Rough figures, taken from calculations and perturbed at random

diamond, complex of substitutional Mg on the C site and one Si atom in place of a host C atom at nearest-neighbour separation | approximate HSE06 | energy released by the reaction Mg_C(+1) + Si_C(0) → Mg_C–Si_C(+1): 1.06 eV
monoclinic HfO2, Zr atom occupying a Hf site | approximate HSE06 | 0/-1 thermodynamic level (from VBM): 5.81 eV
beta-Ga2O3 [C2/m], Ca on Ga's site next to Mg on Ga's site | approximate HSE06 (remark: the host may rearrange around Ca_Ga–Mg_Ga(+1)) | (+1/0) level measured from the valence band maximum: 1 eV
monoclinic ZrO2, substitutional Ge on the Zr sublattice paired with an O interstitial | approximate HSE06 | transition level above valence band (+2/+1): 0.76 eV